Machine-learning estimates, not calculations

Hf2N2S(01-11) (P-3m1)/BaO2(110) (I4/mmm) junction / estimated r²SCAN+rVV10 / W_sep: 0.59 J m-2
TaIr3(111) (Pm-3m)/TaSi2(0001) (P6_422) junction / estimated r²SCAN+rVV10 / W_sep: 5.36 J m-2